Estimates for ideal, clean interfaces

Q: What does estimated r²SCAN+rVV10 give for Im-3m Na(111) on P63/mmc Ti2AlN(0001)?
A: The work per unit area to separate the interface into two free surfaces is 1.55 J/m^2.

Q: What does estimated r²SCAN+rVV10 give for a lead(100) (Fm-3m)/dimolybdenum carbide (101) (Pbcn) junction?
A: The work per unit area to separate the interface into two free surfaces is 2.26 J/m^2.

Task: estimate the estimated r²SCAN+rVV10 result for a Mo3B2(110) (P4/mbm)/RbNdSe2(10-14) (R-3m) junction (remark: this method failed a lab check: work of separation).
Answer: work per unit area to separate the interface into two free surfaces 1.56 J/m^2

Q: What does estimated r²SCAN+rVV10 give for Im-3m V(100) on P63/mmc PtSn(10-10)?
A: The work per unit area to separate the interface into two free surfaces is 3.31 J/m^2.

Q: What does estimated r²SCAN+rVV10 give for a Cu15Si4(110) (I-43d)/scandium oxide (110) (Ia-3) junction (remark: this method failed a lab check: work of separation)?
A: The work per unit area to separate the interface into two free surfaces is 1.63 J/m^2.

Task: estimate the estimated r²SCAN+rVV10 result for Cmc21 MoP2(010) on P-6m2 ZrTe(11-20).
Answer: work per unit area to separate the interface into two free surfaces 1.82 J/m^2

Q: What does estimated r²SCAN+rVV10 give for a bismuth oxytelluride (101) (I4/mmm)/arsenic telluride (001) (C2/m) junction?
A: The work per unit area to separate the interface into two free surfaces is 0.32 J/m^2.

Q: What does estimated r²SCAN+rVV10 give for R-3c LaAlO3(01-12) on Fm-3m SrS(100)?
A: The work per unit area to separate the interface into two free surfaces is 0.67 J/m^2.

Q: What does estimated r²SCAN+rVV10 give for a molybdenum(110) (Im-3m)/sodium telluride (110) (Fm-3m) junction (remark: this method failed a lab check: work of separation)?
A: The work per unit area to separate the interface into two free surfaces is 1.23 J/m^2.

Task: estimate the estimated r²SCAN+rVV10 result for a magnesium diboride (10-11) (P6/mmm)/BaPd(010) (Cmcm) junction.
Answer: work per unit area to separate the interface into two free surfaces 1.23 J/m^2

Q: What does estimated r²SCAN+rVV10 give for a HoRh(111) (Pm-3m)/calcium carbonate (0001) (R-3c) junction (remark: this method failed a lab check: work of separation)?
A: The work per unit area to separate the interface into two free surfaces is 1.39 J/m^2.

Task: estimate the estimated r²SCAN+rVV10 result for P63/mmc Ta4AlC3(0001) on I4/mmm TiH2(101).
Answer: work per unit area to separate the interface into two free surfaces 4.18 J/m^2

Task: estimate the estimated r²SCAN+rVV10 result for Fd-3m MgCu2(111) on P-3m1 Ni2In3(01-11).
Answer: work per unit area to separate the interface into two free surfaces 2.38 J/m^2

Q: What does estimated r²SCAN+rVV10 give for a cobalt monoboride (001) (Pnma)/molybdenum diphosphide (010) (Cmc21) junction?
A: The work per unit area to separate the interface into two free surfaces is 3.67 J/m^2.

Q: What does estimated r²SCAN+rVV10 give for a FeNi3(100) (Pm-3m)/bismuth iridate (100) (Fd-3m) junction?
A: The work per unit area to separate the interface into two free surfaces is 2.46 J/m^2.

Task: estimate the estimated r²SCAN+rVV10 result for a TiRu(111) (Pm-3m)/silicon carbide (110) (F-43m) junction (remark: this method failed a lab check: work of separation).
Answer: work per unit area to separate the interface into two free surfaces 3.91 J/m^2

Q: What does estimated r²SCAN+rVV10 give for a nickel monosilicide (001) (Pnma)/SrN6(011) (Fddd) junction (remark: this method failed a lab check: work of separation)?
A: The work per unit area to separate the interface into two free surfaces is 0.67 J/m^2.

Q: What does estimated r²SCAN+rVV10 give for an ErMg(110) (Pm-3m)/cesium tellurium chloride (110) (Fm-3m) junction (remark: this method failed a lab check: work of separation)?
A: The work per unit area to separate the interface into two free surfaces is 2.46 J/m^2.

Task: estimate the estimated r²SCAN+rVV10 result for a carbon(111) (Fd-3m)/Ba3W2O9(11-20) (R-3c) junction.
Answer: work per unit area to separate the interface into two free surfaces 0.46 J/m^2

Q: What does estimated r²SCAN+rVV10 give for Pbcn Mo2C(101) on R3m ZrCl2(0001) (remark: this method failed a lab check: work of separation)?
A: The work per unit area to separate the interface into two free surfaces is 0.51 J/m^2.

Task: estimate the estimated r²SCAN+rVV10 result for the rhodium(001)/W-terminated tungsten carbide (0001) interface (remark: this method has passed no lab check, and failed one on pairs that react).
Answer: reversible work per unit area to separate the interface into two free surfaces 6.04 J/m^2

Q: What does estimated r²SCAN+rVV10 give for a niobium monoboride (010) (Cmcm)/AuZn(100) (Pm-3m) junction?
A: The work per unit area to separate the interface into two free surfaces is 4.49 J/m^2.

Q: What does estimated r²SCAN+rVV10 give for a Ta3AlC2(0001) (P63/mmc)/calcium molybdate (101) (I41/a) junction (remark: this method failed a lab check: work of separation)?
A: The work per unit area to separate the interface into two free surfaces is 1.39 J/m^2.

Task: estimate the estimated r²SCAN+rVV10 result for a germanium monosulfide (100) (Pnma)/zinc selenide (110) (F-43m) junction.
Answer: work per unit area to separate the interface into two free surfaces 0.29 J/m^2

Q: What does estimated r²SCAN+rVV10 give for the lead(111)/niobium pentoxide (111) interface (remark: this method failed a lab check: a work of adhesion's change between two substrates)?
A: The reversible work per unit area to separate the interface into two free surfaces is 0.43 J/m^2.

Q: What does estimated r²SCAN+rVV10 give for Pm-3m YAg(100) on I4/mcm Ta5Si3(211)?
A: The work per unit area to separate the interface into two free surfaces is 3.12 J/m^2.

Task: estimate the estimated r²SCAN+rVV10 result for a cadmium telluride (110) (F-43m)/RbLaS2(10-14) (R-3m) junction.
Answer: work per unit area to separate the interface into two free surfaces 0.43 J/m^2

Q: What does estimated r²SCAN+rVV10 give for an YNi2(111) (Fd-3m)/Ta3B2(110) (P4/mbm) junction?
A: The work per unit area to separate the interface into two free surfaces is 3.95 J/m^2.

Q: What does estimated r²SCAN+rVV10 give for a tantalum nitride (10-10) (P-62m)/gadolinium scandate (110) (Pnma) junction (remark: this method failed a lab check: work of separation)?
A: The work per unit area to separate the interface into two free surfaces is 2.79 J/m^2.

Q: What does estimated r²SCAN+rVV10 give for a praseodymium hexaboride (111) (Pm-3m)/actinium oxychloride (001) (P4/nmm) junction (remark: this method failed a lab check: work of separation)?
A: The work per unit area to separate the interface into two free surfaces is 0.37 J/m^2.

Task: estimate the estimated r²SCAN+rVV10 result for a titanium carbide (100) (Fm-3m)/bismuth(01-15) (R-3m) junction.
Answer: work per unit area to separate the interface into two free surfaces 0.85 J/m^2

Task: estimate the estimated r²SCAN+rVV10 result for a tungsten(110) (Im-3m)/hafnium diboride (10-11) (P6/mmm) junction.
Answer: work per unit area to separate the interface into two free surfaces 4.88 J/m^2